Estimates from a network trained on simulations for possibly hypothetical materials.

monoclinic AgGaTe₃ (space group No. 15)
functional: ML-HSE06 hybrid DFT
estimated band-gap energy: 0.42 eV

trigonal Si₈C₇ONH (space group No. 156)
functional: ML-HSE06 hybrid DFT
estimated band-gap energy: 2.30 eV

Rb2CaCd2S4 (space group C2/m)
functional: ML-HSE06 hybrid DFT
estimated band-gap energy: 2.91 eV

Sr16NdCu7Ti7TaO48 (space group P-1)
functional: ML-HSE06 hybrid DFT
remark: 4f levels left out
estimated band-gap energy: 0.14 eV

trigonal YInS₃ (space group No. 156)
functional: ML-HSE06 hybrid DFT
estimated band-gap energy: 2.29 eV

rhombohedral K₄Sc₃NpS₈ (space group No. 166)
functional: ML-HSE06 hybrid DFT
estimated band-gap energy: 1.45 eV

monoclinic Ba₂Sr₂MgTi₅O₁₅ (space group No. 6)
functional: ML-HSE06 hybrid DFT
estimated band-gap energy: 3.58 eV

triclinic K₂MgHfO₄ (space group No. 2)
functional: ML-HSE06 hybrid DFT
estimated band-gap energy: 5.31 eV

NpPa3O10 (space group Pmm2)
functional: ML-HSE06 hybrid DFT
estimated band-gap energy: 2.72 eV

triclinic C₃H₁₀BaClO₉P₃ (space group No. 2)
functional: ML-HSE06 hybrid DFT
estimated band-gap energy: 7.03 eV

tetragonal SrRhNpO₆ (space group No. 87)
functional: ML-HSE06 hybrid DFT
estimated band-gap energy: 1.68 eV

cubic In₂Mo₃O₁₂ (space group No. 230)
functional: ML-HSE06 hybrid DFT
estimated band-gap energy: 5.48 eV

triclinic Be₂(MgO₃)(SO₃) (space group No. 1)
functional: ML-HSE06 hybrid DFT
estimated band-gap energy: 7.39 eV

triclinic SiAsO₃N (space group No. 1)
functional: ML-GW (G0W0@r2SCAN)
estimated band-gap energy: 6.87 eV

monoclinic Cu₃Ni₄PbV₁₆O₄₈ (space group No. 5)
functional: ML-HSE06 hybrid DFT
estimated band-gap energy: 2.52 eV

monoclinic Sr₅Cd₂As₂O₁₂ (space group No. 8)
functional: ML-HSE06 hybrid DFT
estimated band-gap energy: 3.27 eV

CaThV2O8 (space group C2/c)
functional: ML-HSE06 hybrid DFT
estimated band-gap energy: 4.79 eV

Rb6Sb3PBr18 (space group Pbcn)
functional: ML-GW (G0W0@r2SCAN)
estimated band-gap energy: 3.04 eV

ZnAs2 (space group Pna21)
functional: ML-HSE06 hybrid DFT
estimated band-gap energy: 1.69 eV

In6Co4Sb5N5 (space group P-4m2)
functional: ML-HSE06 hybrid DFT
estimated band-gap energy: 0.00 eV

rhombohedral GeVO₃ (space group No. 155)
functional: ML-HSE06 hybrid DFT
estimated band-gap energy: 1.88 eV

cubic Y₅Mo₂O₁₂ (space group No. 197)
functional: ML-GW (G0W0@r2SCAN)
estimated band-gap energy: 1.30 eV

BiInHf2O8 (space group P2)
functional: ML-HSE06 hybrid DFT
estimated band-gap energy: 3.00 eV

rhombohedral MnBaF₆ (space group No. 148)
functional: ML-HSE06 hybrid DFT
estimated band-gap energy: 5.39 eV